Learned estimates of DFT results for real and hypothetical materials (not first-principles results):

zinc(10-10)/1L-GeS junction by ML-r2SCAN+rVV10 with HSE06 band edges (remark: this method failed a lab check) → Ec − EF at the interface 0.94 eV
Mg2MnO4 in I4/mmm by ML-r2SCAN+U and PBEsol+U → static dielectric constant 21.6